Estimated by a model fitted to DFT

Compound & Method & Remark & W_sep [J m-2] \\
\hline
Fm-3m LaSe(100)/Fm-3m NaF(100) stack & ML-estimated r2SCAN+rVV10 & this method failed a lab check: work of separation & 0.42 \\
Fm-3m La(111) on P63/mmc Tc(10-11) & ML-estimated r2SCAN+rVV10 & - & 3.54 \\